- non-crystalline Al16Sb25Te7Se52 (at.%): ML-r2SCAN with HSE06's shift (remark: a learned potential made the glass; this method failed a lab check) predicted Tauc bandgap Eg 1.40 eV
- Tc3Ir on amorphous HfO2: ML-r2SCAN (remark: a learned potential made the glass; this method failed a lab check) eWF 4.22 eV
- (110)-oriented Sc5Sb4S surface (space group I4/m): ML-r2SCAN+rVV10 work function φ 3.88 eV
- CuAl2 (101) on a GeSe (100) substrate: ML-r2SCAN+rVV10 with HSE06 band edges (remark: this method failed a lab check) n-SBH 0.62 eV